Approximate values: calculated results with some random noise added.

Within the approximate DFT-HSE06 approximation, the E_b for neutral pair from neutral constituents (positive if bound) for the Zn_In–Mg_In pair in bixbyite In2O3 takes the value 1.54 eV.
For the E_b for neutral pair from neutral constituents (positive if bound) for the O_N–C_N pair in wurtzite GaN, the approximate DFT-HSE06 value is about 3.32 eV.
In approximate DFT-HSE06, the E_b for neutral pair from neutral constituents (positive if bound) associated with the V_O–Sn_Ga pair in monoclinic Ga2O3 is about -0.09 eV.
For Al on Ti's site next to Mg on Ti's site in anatase TiO2 (I41/amd) (remark: the host may rearrange around Al_Ti–Mg_Ti(0)), approximate DFT-HSE06 gives the E_b for neutral pair from neutral constituents (positive if bound) as 1.12 eV.
Density functional theory with approximate DFT-HSE06 puts the E_b for neutral pair from neutral constituents (positive if bound) for Ga on Zn's site next to Ga on Zn's site in InGaZnO4 (P2/m, an ordered alloy) at about -0.26 eV.
At the approximate DFT-HSE06 level, the E_b for neutral pair from neutral constituents (positive if bound) for the V_Cd–Br_Te pair in zinc blende CdTe (F-43m, no. 216) is about 1.82 eV.
In approximate DFT-HSE06, the E_b for neutral pair from neutral constituents (positive if bound) associated with the O_i–C_i pair in 4H-SiC (P6_3mc, no. 186) is about 2.65 eV.
System: the Ga_Mg–Ga_Mg pair in rock salt MgO; functional: approximate DFT-HSE06; E_b for neutral pair from neutral constituents (positive if bound): 1.09 eV.
We consider the S_As–C_As pair in zinc blende GaAs (F-43m, no. 216), for which the approximate DFT-HSE06 E_b for neutral pair from neutral constituents (positive if bound) is about 1.86 eV.
The approximate DFT-HSE06 prediction for the E_b for neutral pair from neutral constituents (positive if bound) of the Se_As–C_As pair in zinc blende GaAs is 2.2 eV.
In the case of Ga on Mg's site next to a vacancy of O in MgO (Fm-3m), the E_b for neutral pair from neutral constituents (positive if bound) from approximate DFT-HSE06 is 1.0 eV.
When the F_i–V_Ca pair in fluorite CaF2 (remark: the host may rearrange around v_Ca(0)) is treated with approximate DFT-HSE06, the E_b for neutral pair from neutral constituents (positive if bound) is 1.1 eV.
The table lists the approximate DFT-HSE06 E_b for neutral pair from neutral constituents (positive if bound) for Ge on C's site next to S on C's site in C (Fd-3m) as -0.60 eV.
